Learned estimates of DFT results for real and hypothetical materials (not calculations)

Crystal; Method; Remark; Work of separation [J m-2]
interface between Ga (010) and orthorhombic perovskite-type CaSnO3 (001); ML-r2SCAN+rVV10; this method failed a lab check; 1.55
interface between W (110) and scheelite-type CaWO4 (112); ML-r2SCAN+rVV10; this method failed a lab check; 1.21